Surrogate-model predictions (not simulated directly)

Calculations on Cs₂RbK₂NiSb₂ (R3̄m) with ML-r2SCAN+rVV10 yield a hole effective mass of 5.4 m0.
Calculations on K₂IrH₇ (C2/c) with ML-r2SCAN yield a hole effective mass of 10.7 m0.
Calculations on Ca3SnH2 (I-4) with ML-r2SCAN yield a hole effective mass of 0.76 m0.
With ML-r2SCAN, we obtain for MgInAsO₄ (Imma) a hole effective mass of 1.71 m0.
Calculations on Ca9La3Pa3Al2Sb16 (C2/c) with ML-r2SCAN+rVV10 yield a hole effective mass of 0.78 m0.
With ML-r2SCAN+rVV10, averaged at 300 K, we obtain for KCl (P4/nmm) an average effective mass of holes of 3.06 m0.
With ML-r2SCAN, we obtain for Sc₂SiO₅ (scandium oxyorthosilicate) (C2/c) a hole effective mass of 4.4 m0.
With ML-r2SCAN+rVV10, we obtain for Rb₇Y₇TeS₁₆ (R3̄m) a hole effective mass of 1.69 m0.
Calculations on Na6Tl3As2PO12 (R3) with ML-r2SCAN yield a hole effective mass of 4.6 m0.
Calculations on C2H7N5O4 (P21/c) with ML-r2SCAN+rVV10 yield a hole effective mass of 11.1 m0.
Calculations on CsAg4F5 (I4) with ML-r2SCAN yield a hole effective mass of 3.9 m0.
Calculations on Li2YCl5 (Cmcm) with ML-r2SCAN+rVV10 yield a hole effective mass of 2.08 m0.
With ML-r2SCAN+U, we obtain for MnSn₂F₁₁ (C2) a hole effective mass of 9.1 m0.
Calculations on Ca₂Ge₃Te₃H₅Rh₃ (P1̄) with ML-HSE06 with spin-orbit coupling where it matters, averaged at 300 K, over all directions yield a HSE06 mean hole effective mass m_h* of 0.45 m0.
Calculations on Ca2Si5N8 (Cc) with ML-r2SCAN yield a hole effective mass of 3.13 m0.
Calculations on Rb4Cd3I10 (I4/mmm) with ML-r2SCAN+rVV10 yield a hole effective mass of 1.30 m0.